# Output of a DFT surrogate for possibly hypothetical materials (not calculations)

ML-DFT (r2SCAN) gives amorphous Hf44La40Si16 oxynitride with 50% N (remark: a learned potential made the glass) a dielectric constant κ (static) of 22.9.

ML-DFT (r2SCAN) predicts that amorphous Ta66As34 oxide (remark: a learned potential made the glass) has a dielectric constant κ (static) of 15.3.

ML-DFT (r2SCAN) predicts that melt-quenched amorphous SnGaTeSe (atomic ratio Sn:Ga:Te:Se = 34:28:31:7) (remark: a learned potential made the glass) has a dielectric constant κ (static) of 25.9.

ML-DFT (r2SCAN) gives amorphous Al54Y22Fe17B7 oxynitride with 25% N (remark: a learned potential made the glass) a dielectric constant κ (static) of 12.4.

ML-DFT (r2SCAN) gives melt-quenched amorphous Bi–Zr–Nb–O (23.6 at.% Bi, 6.5 at.% Zr, 6.2 at.% Nb and 63.8 at.% O) (remark: a learned potential made the glass) a dielectric constant κ (static) of 27.4.

ML-DFT (r2SCAN) predicts that amorphous Hf65P24Zr11 oxynitride with 47% N (remark: a learned potential made the glass) has a dielectric constant κ (static) of 20.0.

ML-DFT (r2SCAN) gives melt-quenched amorphous SbTeS (atomic ratio Sb:Te:S = 48:18:34) (remark: a learned potential made the glass) a dielectric constant κ (static) of 33.1.

ML-DFT (r2SCAN) predicts that melt-quenched amorphous Si–Ca–O–N (35.1 at.% Si, 4.8 at.% Ca, 30 at.% O and 30 at.% N) (remark: a learned potential made the glass) has a dielectric constant κ (static) of 7.47.

ML-DFT (r2SCAN) gives melt-quenched amorphous GeTeS (atomic ratio Ge:Te:S = 24:54:22) (remark: a learned potential made the glass) a dielectric constant κ (static) of 18.5.

ML-DFT (r2SCAN) predicts that melt-quenched amorphous Hf–Nb–Si–Sc–O (16.6 at.% Hf, 7.8 at.% Nb, 4.9 at.% Si, 3.3 at.% Sc and 67.4 at.% O) (remark: a learned potential made the glass) has a dielectric constant κ (static) of 16.6.

ML-DFT (r2SCAN) gives amorphous Hf61Al39 oxynitride with 50% N (remark: a learned potential made the glass) a dielectric constant κ (static) of 18.9.

ML-DFT (r2SCAN) predicts that amorphous Ti53Nb36Zr11 oxide (remark: a learned potential made the glass) has a dielectric constant κ (static) of 27.9.

ML-DFT (r2SCAN) predicts that melt-quenched amorphous SbTeSeS (atomic ratio Sb:Te:Se:S = 13:29:37:21) (remark: a learned potential made the glass) has a dielectric constant κ (static) of 21.3.

ML-DFT (r2SCAN) predicts that melt-quenched amorphous Hf–Al–Sc–Ta–O (14.5 at.% Hf, 10.6 at.% Al, 6 at.% Sc, 4.2 at.% Ta and 64.6 at.% O) (remark: a learned potential made the glass) has a dielectric constant κ (static) of 16.4.

ML-DFT (r2SCAN) predicts that amorphous Ge4Se96 (remark: a learned potential made the glass) has a dielectric constant κ (static) of 8.0.

ML-DFT (r2SCAN) gives melt-quenched amorphous Ti–Al–O (22.7 at.% Ti, 12.8 at.% Al and 64.5 at.% O) (remark: a learned potential made the glass) a dielectric constant κ (static) of 20.9.